{"formula": "Sn(100) on PbF2(111) (fluorite structure)", "xc": "ML-r2SCAN+rVV10", "remark": "this method failed a lab check", "ideal work of separation [J m-2]": 0.38}
{"formula": "Sr21.1Si17.3Ta3.8O43.4N14.5 glass", "xc": "ML-r2SCAN meta-GGA", "remark": "a learned potential made the glass", "estimated E_gap (incl. tail states) [eV]": 3.09}
{"formula": "RuAl (110)/fluorite-structured CaF2 (110)", "xc": "ML-r2SCAN+rVV10", "remark": "this method failed a lab check", "ideal work of separation [J m-2]": 0.56}
{"formula": "Sr(111) on Ta-ended Ta2N(10−11) (ε-Fe2N structure)", "xc": "ML-r2SCAN+rVV10", "remark": "this method failed a lab check", "ideal work of separation [J m-2]": 2.23}
{"formula": "orthorhombic Ba2ZnSb2 (110) grown on cubic BaSnO3 (110)", "xc": "ML-r2SCAN+rVV10", "remark": "this method failed a lab check", "ideal work of separation [J m-2]": 1.07}
{"formula": "interface between NbPt2 and AlGaN2 (0001)", "xc": "ML-r2SCAN with HSE06 band edges", "remark": "this method failed a lab check", "barrier height ΦBn [eV]": 1.83}
{"formula": "boron hafnium silicon oxide glass (B0.49Hf0.35Si0.16O1.755)", "xc": "ML-r2SCAN meta-GGA", "remark": "a learned potential made the glass", "static dielectric constant ε0": 7.9}
{"formula": "triclinic Ba6Lu4Cd2Cu3AuO16", "sg": "P-1", "xc": "ML-r2SCAN meta-GGA", "electronic part of the relative permittivity at the r²SCAN level": 4.87}
{"formula": "cubic K2Se (110) grown on cubic ZnGa2O4 (110)", "xc": "ML-r2SCAN+rVV10 with HSE06 band edges", "valence band offset of K2Se with respect to ZnGa2O4 [eV]": 2.02}
{"formula": "Pb(001) on SnO2(110) (rutile structure)", "xc": "ML-r2SCAN+rVV10 with HSE06 band edges", "barrier height ΦBn [eV]": -0.48}
{"formula": "cubic LiF (100) grown on monoclinic La2Si2O7 (001)", "xc": "ML-r2SCAN+rVV10 with HSE06 band edges", "valence band offset of LiF with respect to La2Si2O7 [eV]": -2.35}
{"formula": "tetragonal CrAl2B2C", "sg": "P4/mmm", "xc": "ML-r2SCAN meta-GGA", "modulus of elasticity in shear [GPa]": 132}
{"formula": "single-layer Bi2Se3/ZrTe2", "xc": "ML-r2SCAN+rVV10", "work of adhesion W_adh for rigid separation [J m-2]": 0.25}
{"formula": "triclinic Mg(VO)4(PO4)4", "sg": "P1", "case": "neutral missing oxygen atom, O-rich", "xc": "ML-r2SCAN+U", "E_f [eV]": 2.20}
{"formula": "Si32.2Hf5.2O37.5N25 glass", "xc": "ML-r2SCAN+rVV10", "remark": "a learned potential made the glass", "density ρ [g/cm3]": 3.64}
{"formula": "wurtzite-stannite Cu2MgSiS4", "xc": "ML-HSE06 with spin-orbit coupling where it matters, averaged at 300 K, over all directions", "average effective mass of holes with the HSE06 hybrid functional [mₑ]": 1.21}
{"formula": "BaRaNa4S4", "sg": "Ccce", "xc": "ML-r2SCAN meta-GGA", "incompressibility [GPa]": 36.1}
{"formula": "triclinic C16H16ClNO2", "sg": "P-1", "xc": "ML-r2SCAN meta-GGA", "hole effective mass [mₑ]": 10.7}
{"formula": "orthorhombic BaLiLuSiO5", "sg": "Cmcm", "case": "zirconium-for-lutetium substitution", "xc": "ML-r2SCAN with HSE06 band edges", "remark": "further charges may be stable", "donor level (1+/0) above Ev [eV]": 5.22}
{"formula": "AlSb", "sg": "P63mc", "xc": "ML-r2SCAN+rVV10", "average linear thermal expansivity at T = 300 K [10⁻⁶/K]": 4.6}
{"formula": "monoclinic Zr6C3ON2", "sg": "C2/m", "case": "(10-1)-oriented surface", "xc": "ML-r2SCAN meta-GGA", "CO adsorption energy (r2SCAN) [eV]": -1.19}
{"formula": "amorphous Be0.9Sn0.1O1.1 on Si", "xc": "ML-r2SCAN with hybrid band edges", "remark": "a learned potential made the glass; this method failed a lab check", "conduction-band offset ΔEc (Be0.9Sn0.1O1.1 relative to Si) [eV]": 1.44}
{"formula": "monoclinic FeTiSnO6", "sg": "Cm", "xc": "ML-r2SCAN+U", "modulus of elasticity in shear [GPa]": 82}
{"formula": "In3Al in contact with a-Al2O3", "xc": "ML-r2SCAN meta-GGA", "remark": "a learned potential made the glass; this method failed a lab check", "effective work function [eV]": 3.86}
{"formula": "crystalline Pt3Ni in contact with a-Al2O3", "xc": "ML-r2SCAN meta-GGA", "remark": "a learned potential made the glass", "work of adhesion Wad for rigid separation [J m-2]": 1.22}
{"formula": "crystalline HfNb in contact with a-ZrO2", "xc": "ML-r2SCAN meta-GGA", "remark": "a learned potential made the glass; this method failed a lab check", "effective work function [eV]": 3.62}
{"formula": "triclinic Ba5Cu3C3IO9F9", "sg": "P1", "xc": "ML-r2SCAN meta-GGA", "modulus of elasticity in shear [GPa]": 25.3}
{"formula": "tetragonal MgCdSi2Sb4", "sg": "I-4", "case": "temperature: 300", "xc": "ML-r2SCAN meta-GGA", "average lattice thermal conductivity κL at 300 K without isotope scattering (Boltzmann transport equation, r2SCAN) [W/(m K)]": 7.4}
{"formula": "rhombohedral K21Na3Hf8As32", "sg": "R-3", "xc": "ML-r2SCAN meta-GGA", "estimated Eg [eV]": 1.12}
{"formula": "β-Mg2V2O7", "xc": "ML-HSE06 hybrid DFT", "high-frequency dielectric constant": 3.69}
{"formula": "monoclinic GaTi2TaO8", "sg": "P21/m", "xc": "ML-r2SCAN meta-GGA", "incompressibility [GPa]": 183}
{"formula": "BiCrF5", "sg": "C2/c", "xc": "ML-HSE06 hybrid DFT", "estimated Eg [eV]": 3.35}